Estimates from a network trained on simulations for materials that may not exist (not simulated directly).

We ran ML-r²SCAN with HSE06 band edges on Al_Zn in rhombohedral ZnTiN₂ (zinc titanium nitride) in R-3m (at the allowed chemical potentials that minimize its formation energy) (remark: further charges may be stable) and found that its formation energy for E_F in the middle of the band gap is 0.08 eV.
We ran ML-r²SCAN with HSE06 band edges on V_Al in monoclinic Ca₃Al₂GeSb₄P in C2/c (at the allowed chemical potentials that minimize its formation energy) (remark: further charges may be stable) and found that its formation energy for E_F in the middle of the band gap is 1.57 eV.
We ran an ML model of the study of a defect (r²SCAN, against HSE06's band edges) on Hᵢ in hexagonal CaIn₂P₂ (calcium indium phosphide) in P-6m2 (remark: further charges may be stable) and found that its ΔH_f of the defect at E_F = E_VBM + E_g/2 in its most favorable growth limit is 1.64 eV.
When Teᵢ in triclinic HfTeO₅ in P-1 (at the allowed chemical potentials that minimize its formation energy) is calculated with ML-r²SCAN with HSE06 band edges (remark: further charges may be stable), the formation energy for E_F in the middle of the band gap is 3.66 eV.
We ran ML-r²SCAN with HSE06 band edges on O vacancy in SrSc2O4 in Pnma (in the growth that favours it most) (remark: further charges may be stable) and found that its formation energy for E_F in the middle of the band gap is -1.12 eV.
When Ti_Ta in trigonal Zn₄Ta₂O₉ (zinc tantalum oxide) in P-3c1 is calculated with an ML model of the study of a defect (r²SCAN, against HSE06's band edges) (remark: further charges may be stable), the ΔH_f of the defect at E_F = E_VBM + E_g/2 in its most favorable growth limit is 0.17 eV.
When V_O in cubic SiO₂ in Fm-3m (at the allowed chemical potentials that minimize its formation energy) is calculated with ML-r²SCAN with HSE06 band edges (remark: further charges may be stable), the formation energy for E_F in the middle of the band gap is 1.54 eV.
We ran an ML model of the study of a defect (r²SCAN+rVV10, against HSE06's band edges, with one trapped carrier's self-interaction removed) on O on F's site in K2In(HF2)S2 in C2221 (remark: further charges may be stable) and found that its ΔH_f of the defect at E_F = E_VBM + E_g/2 in its most favorable growth limit is 1.45 eV.
When Fe_Mg in tetragonal Cd₃MgTe₄ (cadmium magnesium telluride) in I-42m (at the allowed chemical potentials that minimize its formation energy) is calculated with ML-r²SCAN+rVV10 with HSE06 band edges (remark: further charges may be stable), the formation energy for E_F in the middle of the band gap is 0.44 eV.
We ran ML-r²SCAN+rVV10 with HSE06 band edges on Na_Be in trigonal BeMgTe₂ (beryllium magnesium telluride) in P3m1 (at the allowed chemical potentials that minimize its formation energy) (remark: further charges may be stable) and found that its formation energy for E_F in the middle of the band gap is -0.09 eV.
We ran an ML model of the study of a defect (r²SCAN, against HSE06's band edges) on Feᵢ in monoclinic Al₇BN₈ in Cm (remark: further charges may be stable) and found that its ΔH_f of the defect at E_F = E_VBM + E_g/2 in its most favorable growth limit is 3.33 eV.
When interstitial Zn in K2Te in Fm-3m (in the growth that favours it most) is calculated with ML-r²SCAN+rVV10 with HSE06 band edges (remark: further charges may be stable), the formation energy for E_F in the middle of the band gap is 1.56 eV.